Estimates from a network trained on simulations for materials that may not exist (not simulated directly):

[ML-r²SCAN+U] Ba2Y7ScH12O20 (space group P-421c): elastic shear modulus = 47.4 GPa
[ML-r²SCAN+D4] PdHfF6 (space group P-31c): elastic shear modulus = 20.8 GPa
[ML-r²SCAN+rVV10] tetragonal AgPdSrSb2 (space group #119): elastic shear modulus = 22.6 GPa
[ML-r2SCAN] trigonal SiTeIr10 (space group #147): elastic shear modulus = 117 GPa